Estimates from a network trained on simulations for materials that may not exist (not simulated directly):

compound, method, remark, work of separation [J/m²]
AgAlTe2 (110)/Li2Se (111) interface, ML-r²SCAN+rVV10, this method failed a lab check, 0.24